tetragonal SrZn2P2(103) (I4/mmm, No. 139) (from the bulk band edges) was studied in ML-DFT-r2SCAN, where its ionization energy equals 3.8 eV.

Within ML-DFT-HSE06, triclinic C20H16N4O4(201) (P-1, No. 2) (from the bulk band edges) is found to have an ionization energy of 6.1 eV.

Within ML-DFT-r2SCAN, orthorhombic ordered Hg0.5Mg0.5S(010) (Pna21, No. 33) (from the bulk band edges) is found to have an ionization energy of 6.5 eV.

Within ML-DFT-HSE06, tetragonal LiDyO2(103) (I41/amd, No. 141) (from the bulk band edges) (remark: 4f levels left out) is found to have an ionization energy of 5.7 eV.

A (0001) slab of rhombohedral CdTiO3 (cadmium titanate) (R-3, No. 148) (from the bulk band edges) was studied in ML-DFT-HSE06, where its ionization energy equals 6.5 eV.

monoclinic BaTl2GaTcF11(10-1) (P21, No. 4) (from the bulk band edges) was studied in ML-DFT-HSE06, where its ionization energy equals 7.5 eV.

Within ML-DFT-r2SCAN, tetragonal Li2HgO2(101) (I4/mmm, No. 139) (from the bulk band edges) is found to have an ionization energy of 5.1 eV.

Within ML-DFT-r2SCAN, the (111) surface of NaSbF6 (Ia-3) (from the bulk band edges) is found to have an ionization energy of 10.8 eV.

A (0001) slab of rhombohedral SeO3 (selenium trioxide) (R-3c, No. 167) (from the bulk band edges) was studied in ML-DFT-HSE06, where its ionization energy equals 10.4 eV.

A (010) slab of monoclinic Na2GeO3 (sodium germanate) (Cc, No. 9) (from the bulk band edges) was studied in ML-DFT-r2SCAN, where its ionization energy equals 5.5 eV.

Within ML-DFT-HSE06, tetragonal GdSb2O4Cl(311) (P4/mmm, No. 123) (from the bulk band edges) is found to have an ionization energy of 5.9 eV.

Within ML-DFT-r2SCAN, orthorhombic BaHo2B6S13(001) (Pnma, No. 62) (from the bulk band edges) (remark: 4f levels left out) is found to have an ionization energy of 6.3 eV.

Within ML-DFT-HSE06, the (110) surface of ScTiSbO6 (P42nm) (from the bulk band edges) is found to have an ionization energy of 8.6 eV.

Within ML-DFT-HSE06, orthorhombic NaH2SeI(101) (Pmma, No. 51) (from the bulk band edges) is found to have an ionization energy of 6.5 eV.

trigonal Sr3Bi2TeO9(10-10) (P-3c1, No. 165) (from the bulk band edges) was studied in ML-DFT-r2SCAN, where its ionization energy equals 4.5 eV.

Within ML-DFT-HSE06, orthorhombic KSiF5(100) (Imm2, No. 44) (from the bulk band edges) is found to have an ionization energy of 10.2 eV.

triclinic Sr3Ga3As5(1-10) (P-1, No. 2) (from the bulk band edges) was studied in ML-DFT-r2SCAN, where its ionization energy equals 3.8 eV.

tetragonal Ba5Hf4S13(102) (I4/mmm, No. 139) (from the bulk band edges) was studied in ML-r²SCAN+rVV10, where its ionization energy equals 5.0 eV.

Within ML-DFT-HSE06, the (11-3) surface of Rb3BP2 (C2/c) (from the bulk band edges) is found to have an ionization energy of 3.2 eV.

trigonal BaCa2FeH8(10-11) (P-3m1, No. 164) (from the bulk band edges) was studied in ML-DFT-HSE06, where its ionization energy equals 4.2 eV.

Within ML-DFT-r2SCAN, the (010) surface of Ca2TiSe4 (Pbam) (from the bulk band edges) is found to have an ionization energy of 5.2 eV.

Within ML-r²SCAN+rVV10, trigonal Cs2ThCl6(01-11) (P-3m1, No. 164) (from the bulk band edges) is found to have an ionization energy of 7.8 eV.

The (001) surface of BaScF5 (P212121) (from the bulk band edges) was studied in ML-DFT-r2SCAN, where its ionization energy equals 7.9 eV.

Within ML-DFT-r2SCAN, triclinic CoMoPt3S3O8(2-11) (P1, No. 1) (from the bulk band edges) is found to have an ionization energy of 5.8 eV.

Within ML-DFT-HSE06, the (011) surface of BaTiCuTe3 (Cmcm) (from the bulk band edges) is found to have an ionization energy of 5.0 eV.

Within ML-DFT-HSE06, the (11-2) surface of Hf2WO6 (P-1) (from the bulk band edges) is found to have an ionization energy of 5.4 eV.

Within ML-DFT-r2SCAN, trigonal MgZn2P2(0001) (P-3m1, No. 164) (from the bulk band edges) is found to have an ionization energy of 4.4 eV.

Within ML-DFT-r2SCAN, orthorhombic SrCaZnP2(010) (Cmc21, No. 36) (from the bulk band edges) is found to have an ionization energy of 2.6 eV.

orthorhombic Ca5Ge2Te2(041) (Cmce, No. 64) (from the bulk band edges) was studied in ML-DFT-HSE06, where its ionization energy equals 3.6 eV.

tetragonal CdAl2SiAs4(121) (I-4, No. 82) (from the bulk band edges) was studied in ML-DFT-HSE06, where its ionization energy equals 5.6 eV.

Within ML-DFT-r2SCAN, the (210) surface of SrAgSb (Pnma) (from the bulk band edges) is found to have an ionization energy of 3.5 eV.

Within ML-DFT-r2SCAN, monoclinic Rb6Ba5Ge2Te3N12(001) (P21, No. 4) (from the bulk band edges) is found to have an ionization energy of 2.0 eV.